# Properties predicted by machine learning (not calculations)

At the ML-r2SCAN level, BaF6O4Zr3 (Fm-3m) shows a vibrational Helmholtz energy A_vib at 200 K of 49 meV atom⁻¹.

At the ML-r2SCAN level, AsO7VZn2 (Cm) shows a vibrational Helmholtz energy A_vib at 200 K of 59 meV atom⁻¹.

According to ML-r2SCAN+rVV10, Ca15PoS14 (Immm) has a vibrational Helmholtz energy A_vib at 200 K of 18 meV atom⁻¹.

At the ML-r2SCAN+rVV10 level, K3La3Li6MgTe10 (R-3m) shows a vibrational Helmholtz energy A_vib at 200 K of -5 meV atom⁻¹.

According to ML-r2SCAN+rVV10, Ba2BiCa2CuO (I4mm) has a vibrational Helmholtz energy A_vib at 200 K of -8 meV atom⁻¹.

According to ML-r2SCAN+U, Cr2H2MnO8 (P21/c) has a vibrational Helmholtz energy A_vib at 200 K of 105 meV atom⁻¹.

At the ML-r2SCAN level, Hf4UBi3S4 (P4/nmm) shows a vibrational Helmholtz energy A_vib at 200 K of -1 meV atom⁻¹.

At the ML-r2SCAN level, La6NiS14Ti2 (P3) shows a vibrational Helmholtz energy A_vib at 200 K of 14 meV atom⁻¹.